# ML estimates for known or invented materials

We ran ML-r²SCAN on orthorhombic Ba$_{2}$ZnSn$_{3}$ (space group #69) and found that its colour CIELAB (L*) is 72.4. We ran ML-r²SCAN on trigonal ZnInSn (space group #156) and found that its colour CIELAB (L*) is 95.6. We ran ML-r²SCAN on trigonal Ta$_{3}$V$_{8}$Al (space group #156) and found that its colour CIELAB (L*) is 81.6. We ran ML-r²SCAN on orthorhombic Sc$_{6}$Rh$_{5}$Pt (space group #65) and found that its colour CIELAB (L*) is 72.7. When rhombohedral Hf$_{4}$Co$_{2}$CuCd (space group #166) is calculated with ML-r²SCAN, the colour CIELAB (L*) is 74.1. We ran ML-r²SCAN on Sc2CoGa (space group P4/mmm) and found that its colour CIELAB (L*) is 74.8. When tetragonal Zr$_{4}$Ni$_{3}$Al$_{16}$ (space group #123) is calculated with ML-r²SCAN, the colour CIELAB (L*) is 77.4. When trigonal SrMgPt$_{2}$Zn$_{2}$ (space group #164) is calculated with ML-r²SCAN, the colour CIELAB (L*) is 82.7. When Pd3As2Ga3 (space group P-1) is calculated with ML-r²SCAN, the colour CIELAB (L*) is 78.1. When tetragonal Pd$_{3}$PtMg$_{4}$ (space group #123) is calculated with ML-r²SCAN, the colour CIELAB (L*) is 82.7. We ran ML-r²SCAN on Ag3PtBe (space group Cmcm) and found that its colour CIELAB (L*) is 84.5. When orthorhombic Nb$_{2}$PdB$_{2}$ (space group #65) is calculated with ML-r²SCAN, the colour CIELAB (L*) is 76.7. We ran ML-r²SCAN on hexagonal YbAg$_{2}$ (space group #194) and found that its colour CIELAB (L*) is 88.7. When tetragonal La$_{2}$CuAl$_{4}$Si$_{3}$ (space group #115) is calculated with ML-r²SCAN, the colour CIELAB (L*) is 81.0. We ran ML-r²SCAN on tetragonal ordered Nb$_{4}$Al$_{0.75}$In$_{0.25}$Sn$_{0.75}$Ge$_{0.25}$ (space group #107) and found that its colour CIELAB (L*) is 78.6. When CuMg5Se6 (space group C2/m) is calculated with ML-r²SCAN, the colour CIELAB (L*) is 43.2.